Machine-learning estimates for real and hypothetical materials:

ML-r2SCAN run on Sb8Pd9S27 (space group Imm2) finished: C13 = 27 GPa
ML-r2SCAN run on rhombohedral AlCrGa2Ru4 (space group R3m, rhombohedral) finished: 400–700 nm absorption cross section per volume of a sphere in water in the small-particle limit = 10.6 μm²/μm³
ML-HSE06 run on triclinic BaK2O14Se2Ta2Tl2 (space group P-1, triclinic) finished: optical index n = 1.85
ML-r2SCAN run on Sb2O3 (space group Pccn) finished: SOC-corrected cohesive energy = 4.09 eV per atom